# ML estimates for known or invented materials (not calculations)

* K2Zn2Cd2SeO4 (P-4m2): ML-r²SCAN and r²SCAN+rVV10 static dielectric constant 11
* rhombohedral MoSrRa2O6 (R-3): ML-r²SCAN and HSE06 static dielectric constant 32
* tetragonal Sr3BaB4O8 (I-42d): ML-r2SCAN static dielectric constant 11
* monoclinic Cd8Se3SO4 (Cm): ML-r2SCAN static dielectric constant 12
* Mg3(PO4)2 (P21/c): ML-r²SCAN+U and HSE06 static dielectric constant 5.6
* Si28B4C31 (P-43m): ML-r2SCAN static dielectric constant 10
* tetragonal Be2Tb2GeO7 (P-42_1m): ML-r2SCAN static dielectric constant 12
* RbAg2Al2(BSe3)3 (P2/c): ML-r2SCAN static dielectric constant 9
* rhombohedral Cs2SeS2 (R-3m): ML-r²SCAN and r²SCAN+rVV10 static dielectric constant 7
* Sn8Ge4Se9S3 (R3): ML-r²SCAN and r²SCAN+rVV10 static dielectric constant 40
* monoclinic V2U2O11 (P2_1/c): ML-r2SCAN static dielectric constant 10
* triclinic RhSr2F7 (P1): ML-r²SCAN+rVV10 and HSE06 static dielectric constant 8
* CoAs2O6 (P42/mnm): ML-r²SCAN+U and HSE06 static dielectric constant 12
* tetragonal W4VGd3Rb2O20 (I-4): ML-r²SCAN, with HSE06's ε∞ static dielectric constant 11
* monoclinic ZnSrO2 (P2/m): ML-r2SCAN static dielectric constant 11
* tetragonal AlInZnS4 (I-4): ML-r2SCAN static dielectric constant 8
* Sc2Si2O7 (C2/m): ML-r2SCAN static dielectric constant 10
* monoclinic VF3·2H2O (P2_1/c): ML-r²SCAN+U and HSE06 static dielectric constant 5.3
* tetragonal ScB3F12 (P4/nnc): ML-r²SCAN+U and PBEsol+U static dielectric constant 4.7
* X1-Tm2SiO5: ML-r²SCAN and HSE06 static dielectric constant 12
* BePt(CN)4 (P42/mcm): ML-r2SCAN static dielectric constant 3.6
* triclinic CaKBO3 (P-1): ML-r2SCAN static dielectric constant 8
* triclinic AgN2S2O6F6 (P-1): ML-r²SCAN+rVV10 and HSE06 static dielectric constant 4.5
* monoclinic Cu2GaAlMg2Te6 (P2_1/m): ML-r²SCAN and r²SCAN+rVV10 static dielectric constant 10